# Learned estimates of DFT results for possibly hypothetical materials (not first-principles results)

With ML-r2SCAN+rVV10, we obtain for Cs3CrSe4 (I-43m) a density ρ of 4.22 g/cm^3.
Calculations on Ca2SbAlTe6 (C2/m) with ML-r2SCAN+U yield a bandgap pressure coefficient αP of -2 meV/GPa.
Calculations on BaCaGa (I4mm) with ML-DFT (r2SCAN) yield a D(EF) of 0.604 per eV per atom.
With ML-r2SCAN+U, we obtain for YNiO2 (P4/mmm) an interband contribution to ε2 at 2 eV of 2.26.
Calculations on MgY6S8 (Fm-3m) with ML-DFT (r2SCAN) yield a ν of 0.236.
With ML-r2SCAN+rVV10, we obtain for HgBi3P2Pb3 (P2/m) a C11 of 60 GPa.
With ML-DFT (r2SCAN), we obtain for YRh3Ge2 (P6/mmm) a reflectivity at 633 nm of 62.8 %.
Calculations on ScZrRu2 (P4/mmm) with ML-DFT (r2SCAN) yield a width of the hyperbolic region of 0.000 eV.
Calculations on ErAuAl (Pnma) with ML-DFT (r2SCAN) yield an absorptance averaged over the solar spectrum in the opaque limit of 42.5 %.
Calculations on CuGaBrCl3 (P1) (at 300 K) with ML-r2SCAN+rVV10 yield an upper cut-off frequency enclosing 90% of the integrated spectral thermal conductivity κ(ω) of 52.0 cm⁻¹.
With ML-DFT (r2SCAN), we obtain for Co4AgAu (Pmmm) an estimated fundamental gap including spin–orbit effects of 0.00 eV.
With ML-DD-r2SCANH with spin-orbit coupling, we obtain for Tl3Ga9O2S13 (P-6) a DD-r²SCANH direct–fundamental gap difference Eg,dir − Eg of 0.019 eV.
Calculations on Ba3EuZr3Bi8 (P-4) with ML-r2SCAN+rVV10 yield a ρ·λ of 53.9 ×10⁻¹⁶ Ω m².
Calculations on Sr (10-10) on top of Ar (111) with ML-r2SCAN+rVV10 yield an interface dipole barrier of 0.39 eV.
With ML-DFT (r2SCAN), we obtain for Sc2ZnIn2 (P4/mbm) a density ρ of 5.93 g/cm^3.
With ML-DFT (r2SCAN), we obtain for USeO6 (P-6m2) a magnetization M of 0.000 Bohr magnetons per atom.